Estimates for ideal, clean interfaces

crystal  theory  remark  work of separation [J/m2]
P63/mmc TiSe(10-10) on Immm Na2PtO2(010)  surrogate r²SCAN+rVV10  this method failed a lab check: work of separation  0.75
Al₃Sc(111)/NbB(111)  surrogate r²SCAN+rVV10  this method has passed no lab check, and failed one on pairs that react  3.3
Ca₂Pt₃O₈(0001) (R3̄m)/MgB₇(001) (Imma)  surrogate r²SCAN+rVV10  -  1.71
P63/mcm Hf5Ge3(0001) on P63/mcm Zr5Al3C(0001)  surrogate r²SCAN+rVV10  -  4.61
Fd-3m LaMg2(110) on Pm-3n Nb3Ge(110)  surrogate r²SCAN+rVV10  -  2.66
Ccce AuSn4(110) on R-3m KHoS2(0001)  surrogate r²SCAN+rVV10  this method failed a lab check: work of separation  0.6
Na₂Se(111) (Fm3̄m)/CaCd₂Sb₂(011̄1) (P3̄m1)  surrogate r²SCAN+rVV10  -  0.21
YSi₂(103) (I4₁/amd)/TiSe(101̄0) (P6₃/mmc)  surrogate r²SCAN+rVV10  -  1.16